According to ML-r2SCAN meta-GGA, AuNb$_{9}$(111) (Fm$\bar{3}$m) has a surface energy of 2.35 J/m2.
According to ML-HSE06 hybrid DFT, TlI(CO$_{3}$)$_{2}$ (R$\bar{3}$) has a predicted band gap of 3.73 eV.
At the ML-HSE06 hybrid DFT level, Ge$_{16}$Si$_{8}$Te$_{11}$S$_{65}$ glass (remark: a learned potential made the glass) shows a predicted band gap excluding tail states of 2.62 eV.
According to an ML model of the study of a defect (r2SCAN, against HSE06's band edges), the Ge interstitial (Ge$_{i}$) in Hf$_{2}$ON$_{2}$ (P1) (remark: further charges may be stable) has a mid-gap defect formation energy in the most favourable chemical-potential limit of 3.59 eV.